These calculated values have been blurred a little, so none is exact.

The E_bind of the vacancy-impurity complex (attractive if > 0) that approximate r2SCAN assigns to vacancy-mediated Re diffusion on the Ta sublattice in tantalum (Ta) (Im3̄m, bcc) is 0.22 eV.
The E_bind of the vacancy-impurity complex (attractive if > 0) obtained with approximate r2SCAN for vacancy-mediated Au diffusion on the Al sublattice in aluminum (Al) is about 0.2 eV.
For Si migration by the vacancy mechanism in Rh (Fm-3m, fcc, on Rh's site, paired with a vacancy of Rh), the approximate r2SCAN E_bind of the vacancy-impurity complex (attractive if > 0) is 0.11 eV.
Note on Al migration by the vacancy mechanism in Au (Fm-3m, fcc, on Au's site, paired with a vacancy of Au): E_bind of the vacancy-impurity complex (attractive if > 0) with approximate r2SCAN is about 0.1 eV.
For vacancy-mediated Mg diffusion on the Ti sublattice in titanium (Ti) (P6₃/mmc, hcp), approximate r2SCAN gives the E_bind of the vacancy-impurity complex (attractive if > 0) as about 0.12 eV.
[approximate r2SCAN] The E_bind of the vacancy-impurity complex (attractive if > 0) for vacancy-mediated Sn diffusion on the Ti sublattice in titanium (Ti) (P6₃/mmc, hcp) is about 0.21 eV.
